formula, space group, system, theory, defect formation energy [eV]
Sr2ZnPN, P2_1/m, "neutral vacancy on the N sublattice, in the nitrogen-rich limit", ML-DFT-r2SCAN, 2.2
Hg2Al2Hf9N6, P-3m1, "neutral vacancy on the N sublattice, in the nitrogen-rich limit", ML-DFT-r2SCAN, 3.7
CuAg2Sn3, P6/mmm, "neutral Sn vacancy, Sn-rich", ML-DFT-r2SCAN, 0.2
CsBiMgSe3, P2_1/m, "neutral vacancy on the Se sublattice, in the selenium-rich limit", ML-r2SCAN+rVV10, 2.4
TiV5Sb2, P-4m2, "neutral vacancy on the Ti sublattice, in the titanium-rich limit", ML-DFT-r2SCAN, 1.9
vanadium-gallium (V3Ga), Pm-3n, "neutral vacancy on the vanadium sublattice, in the vanadium-rich limit", ML-DFT-r2SCAN, 2.1
LaAu2In2, P4/nmm, "neutral Au vacancy, Au-rich", ML-DFT-r2SCAN, 1.1
Li3Sr2GaAs2Te2, Ibam, "neutral Te vacancy, Te-rich", ML-r2SCAN+rVV10, 4.1
Bi2ZnO4, Imma, "neutral vacancy on the O sublattice, in the oxygen-rich limit", ML-r2SCAN+rVV10, 2.9
Na6Mg7Pt16, Fm-3m, "neutral vacancy on the Na sublattice, in the sodium-rich limit", ML-DFT-r2SCAN, 1.5
AlW, Pm-3m, "neutral vacancy on the W sublattice, in the tungsten-rich limit", ML-DFT-r2SCAN, 0.3
AuIn5Se8, P-42m, "neutral vacancy on the Se sublattice, in the selenium-rich limit", ML-DFT-r2SCAN, 1.4
K2ZrSe3, C2/m, "neutral vacancy on the K sublattice, in the potassium-rich limit", ML-DFT-r2SCAN, 3.3
BaTb2MnS5, I4/mcm, "neutral vacancy on the Ba sublattice, in the barium-rich limit", ML-DFT-r2SCAN, 6.8
Li6Ni2CuN3, P-31m, "neutral N vacancy, N-rich", ML-DFT-r2SCAN, 2.8
K2Sr6Mg2Ge3O15, I-4, "neutral vacancy on the O sublattice, in the oxygen-rich limit", ML-DFT-r2SCAN, 4.1
RhZn13, C2/m, "neutral vacancy on the Rh sublattice, in the rhodium-rich limit", ML-DFT-r2SCAN, 2.5
Sr3Al, P4/mmm, "neutral vacancy on the Al sublattice, in the aluminum-rich limit", ML-DFT-r2SCAN, 0.8
ZnInBO4, Cmcm, "neutral vacancy on the B sublattice, in the boron-rich limit", ML-DFT-r2SCAN, 9.7
HfZr3Fe8, R3m, "neutral Zr vacancy, Zr-rich", ML-DFT-r2SCAN, 3.5
Sc3IrC4, Immm, "neutral vacancy on the Ir sublattice, in the iridium-rich limit", ML-DFT-r2SCAN, 2.4
Mg3CdTe4, P-43m, "neutral Mg vacancy, Mg-rich", ML-r2SCAN+rVV10, 4.4
TaW2Mo, Fm-3m, "neutral Mo vacancy, Mo-rich", ML-DFT-r2SCAN, 3.9
NaGaCr2O8, C2/m, "neutral Cr vacancy, Cr-rich", ML-DFT-r2SCAN, 9.4
Li2Ag3Au5O10, P-1, "neutral vacancy on the Au sublattice, in the gold-rich limit", ML-DFT-r2SCAN, 2.5
Ta2NiP, P2_1/m, "neutral vacancy on the Ni sublattice, in the nickel-rich limit", ML-DFT-r2SCAN, 1.7
Zr10GaSb6, P-31m, "neutral vacancy on the Ga sublattice, in the gallium-rich limit", ML-DFT-r2SCAN, 2.3
Li12Zn3Zr6N14, P-3, "neutral vacancy on the N sublattice, in the nitrogen-rich limit", ML-DFT-r2SCAN, 3.7
SrPdSn, Pnma, "neutral vacancy on the Sr sublattice, in the strontium-rich limit", ML-DFT-r2SCAN, 2.7
MgGa3As3Te, R3m, "neutral vacancy on the Mg sublattice, in the magnesium-rich limit", ML-r2SCAN+rVV10, 3.1
Dy4Bi2S9, Pnma, "neutral vacancy on the Dy sublattice, in the dysprosium-rich limit", ML-DFT-r2SCAN, 8.1
SrBaMnO4, I4mm, "neutral vacancy on the O sublattice, in the oxygen-rich limit", ML-DFT-r2SCAN, 2.4